Surrogate-model predictions

ML-HSE06 gives a nearest-neighbor pair of Cu substituting for Ga and Cl in place of one N atom in wurtzite GaN (remark: shallow levels aren't counted) a (+1/0) level measured from the valence band maximum of 0.74 eV.
estimated HSE06 predicts that a complex of substitutional Lu on the B sublattice and O substituting for N in bulk hexagonal BN has a pair binding energy at total charge -1 of 3.34 eV.
surrogate HSE06 predicts that one N atom in an interstitial position and S substituting for O on neighbouring sites in wurtzite ZnO has a binding energy (positive if they attract) (S_O(0) + N_i(+2) → S_O–N_i(+2)) of 0.29 eV.
ML-r2SCAN predicts that Au_int in the +1 charge state in Ge (Fd-3m) (diamond-cubic) has a migration barrier of 0.19 eV.
ML-estimated HSE06 predicts that the Cr_i-Li_i pair in zinc-blende InP (remark: shallow levels aren't counted) has a +3/+2 level, VBM-referenced of 0.13 eV.
ML-predicted HSE06 predicts that Cl on C's site next to O on C's site in diamond has a charge-neutral pair binding energy of 6.05 eV.
estimated HSE06 predicts that the interstitial Sb atom with charge -1 in In2O3 (bixbyite) has an energy barrier for diffusion (excluding formation) of 1.36 eV.
ML-HSE06 gives B replacing a Si atom next to a Cu interstitial in α-quartz SiO2 (P3221) a binding energy (Fermi level at mid-gap) of 1.67 eV.
surrogate HSE06 gives the nearest-neighbour configuration of a single In atom replacing Al and the Ti_Al substitutional defect in wurtzite AlN (remark: shallow levels aren't counted) a position of the 0/-1 level above the VBM of 4.9 eV.
surrogate HSE06 predicts that a complex of interstitial K and Ag substituting for C at nearest-neighbour separation in 4H-SiC (P63mc) has an association energy for Ag_C(-1) + K_i(+1) → Ag_C–K_i(0) of 1.17 eV.
estimated HSE06 gives the W-on-Hf substitution paired with W on the Hf sublattice at nearest-neighbour distance in monoclinic HfO2 an energy released by the reaction W_Hf(-1) + W_Hf(0) → W_Hf–W_Hf(-1) of 0.29 eV.
estimated HSE06 predicts that Nb atom at an interstitial site, q = +3 in zircon, ZrSiO4 has a hopping barrier for long-range diffusion of 0.59 eV.
estimated HSE06 gives Pt on Ge's site next to interstitial Co in zinc-blende SiGe (an ordered alloy) (remark: shallow levels aren't counted) a thermodynamic 0/-1 level above the valence band of 0.72 eV.
ML-predicted DFT-HSE06 gives interstitial N next to interstitial vanadium (V, which isn't a vacancy) in diamond cubic Si (Fd-3m) an E_bind for neutral pair from neutral constituents (> 0 is attractive) of 2.41 eV.
estimated HSE06 gives the Hf_Ga-O_As pair in zinc-blende GaAs (F-43m) a complex binding energy for total charge 0 of 1.18 eV.
ML-HSE06 predicts that migration of interstitial In in LaAlO3 (R-3c) (rhombohedral, charge +3) has a migration barrier of 1.23 eV.
surrogate r2SCAN gives Fe(i)^+1 in Ga2O3 (C2/m) (β-phase) a diffusion barrier of 0.15 eV.
ML-predicted HSE06 gives the Zn_Ge substitutional defect immediately neighbouring Mg substituting for Ge in α-quartz GeO2 (P3121) a binding energy (positive if they attract) (between neutral defects) of 2.03 eV.
estimated HSE06 gives interstitial Na next to interstitial O in α-Al2O3 (remark: shallow levels aren't counted) a depth of the +2/+1 level below the CBM of 7.36 eV.
estimated HSE06 gives a complex of La in place of one Zr atom and a Zr atom occupying an O site in monoclinic ZrO2 (P21/c) a stabilization energy of the pair in La_Zr(-1) + Zr_O(+1) → La_Zr–Zr_O(0) of 0.95 eV.
ML-predicted r2SCAN gives diffusing Pd interstitials, q = 0 in zinc-blende ZnS a migration energy of 0.54 eV.
ML-estimated HSE06 gives the first-neighbour pair formed by Ge at a site normally held by Si and one S atom in place of a host N atom in beta-Si3N4 (P63/m) (remark: shallow levels aren't counted) a E(+1/-1) − E_VBM of 3.58 eV.
estimated HSE06 gives the C_i-Cl_i complex in hexagonal La2O3 (remark: shallow levels aren't counted) a transition level for +5/+3 relative to the VBM of 1.86 eV.
estimated HSE06 predicts that Nb occupying one Zn site and a single Re atom replacing Zn side by side in InGaZnO4 (P2/m) (an ordered alloy) (remark: shallow levels aren't counted) has a +3/+2 thermodynamic level (from VBM) of 2.28 eV.
surrogate HSE06 predicts that Li on Hf's site next to interstitial H in HfZrO4 (Pc) (an ordered alloy) (remark: shallow levels aren't counted) has a 0/-2 ionization level above the VBM of 1.4 eV.
ML-predicted HSE06 gives substitutional arsenic on the tin sublattice paired with a Mg_Sn substitution in rutile SnO2 (P42/mnm) an energy released by the reaction As_Sn(+1) + Mg_Sn(0) → As_Sn–Mg_Sn(+1) of 0.64 eV.
ML-estimated HSE06 predicts that the Sb interstitial [+1] in BAs (F-43m) (zinc-blende) has a migration energy of 1.73 eV.
ML-predicted HSE06 gives the Si interstitial with charge +4 in zinc-blende ZnTe a migration barrier of 1.42 eV.
ML-HSE06 gives one Ga atom in place of a host Mo atom with the As-on-Mo substitution as its nearest neighbour in bulk 2H-MoS2 (remark: shallow levels aren't counted) a transition level above valence band (-2/-3) of 1.14 eV.